We take the ML-estimated modulus of rigidity of Mg3Sb1.99Se0.01 to be 15 gigapascals.

<!-- Nd3AlO6 ML-estimated band gap: 5.3 electron-volts -->

Assume the ML-estimated refractive index of KInSn<sub>2</sub>O<sub>6</sub> is 1.9.

In what follows, the ML-estimated band gap E_g of Cs<sub>2</sub>Mn<sub>3</sub>Te<sub>3.85</sub>S<sub>0.15</sub> is taken as 1.3 eV.